# Estimates from a network trained on simulations for known or invented materials (not simulated directly)

When a-Bi0.64La0.36O1.5 is calculated with ML-r2SCAN (remark: a learned potential made the glass), the static relative permittivity is 22.6.
When the ZrO2–crystalline Sc interface is calculated with ML-r2SCAN (remark: a learned potential made the glass), the rigid work of separation is 5.22 J/m².
When a SnCoF4(010) slab in C2, no. 5 (from the bulk band edges) is calculated with ML-r2SCAN, the IP is 6.15 eV.
When In2RuLa5 in Pbam, no. 55 is calculated with ML-r2SCAN, the room-temperature resistivity is 227 μΩ-cm.
When Sr4Ba2Ge5TiO18 in Amm2 is calculated with ML-DD-r²SCANH with spin-orbit coupling, the estimated VBM–CBM gap is 6.83 eV.
We ran ML-HSE06 on Sb on Ge's site in Ca3Ge4 in P63/m (remark: further charges may be stable) and found that its (0/+) donor level above the valence band is 0.66 eV.
We ran ML-r²SCAN+rVV10 on bilayer VIrI4 (remark: this method failed a lab check) and found that its energy per unit area required to separate the layers is 0.246 J/m².
When PaK12O7 in R-3, no. 148 is calculated with ML-r²SCAN+rVV10, the ΔHf is -1.63 eV atom⁻¹.
We ran an ML model of a dielectric-dependent hybrid + spin-orbit coupling on KNbO3/KTa0.5Sb0.5O3 on CaSnO3(001) (remark: this method failed a lab check) and found that its conduction band offset ΔEc (positive if lower in KNbO3) is 1.70 eV.
When W0.57Ta0.43 metallic glass is calculated with ML-r2SCAN (remark: a learned potential made the glass), the ρ is 16.56 g cm⁻³.
We ran ML-r2SCAN on WCs2Se4 in Pnma, no. 62 (remark: without LO-TO splitting) and found that its ω_max(Γ) is 331 1/cm.
We ran ML-r2SCAN on Zn in the Ta matrix (T = 400 K) and found that its segregation free energy at grain boundaries (ΔF_seg) is -0.77 eV.